# Estimates from a network trained on simulations for real and hypothetical materials (not simulated directly)

Within ML-r2SCAN+rVV10, Sc2O3-Al2O3-HfO2 glass (43 mol% Al2O3 and 13.1 mol% HfO2, balance Sc2O3) (remark: a learned potential made the glass) is found to have a mass per unit volume of 4.04 g/cc.
Si39Sb29Se22Ga10 glass was studied in ML-r2SCAN+D3 (remark: a learned potential made the glass), where its formation energy equals -0.11 eV per atom.